Output of a DFT surrogate (not first-principles results).

Crystal & Method & Remark & Mass density ρ$_m$ [g/cm³] \\
\hline
amorphous Bi-doped La$_2$O$_3$ (16 cation % Bi) & ML-r2SCAN+rVV10 & a learned potential made the glass & 6.58 \\
amorphous gallium indium calcium oxide (In/(Ga+In+Ca) = 0.27, Ca/(Ga+In+Ca) = 0.19) & ML-r2SCAN+rVV10 & a learned potential made the glass & 5.28 \\
amorphous zinc phosphorus oxide (Zn$_{0.87}$P$_{0.13}$O$_{1.195}$) & ML-r2SCAN+rVV10 & a learned potential made the glass & 5.02 \\
amorphous Zn66B28W6 oxide & ML-r2SCAN+rVV10 & a learned potential made the glass & 4.92 \\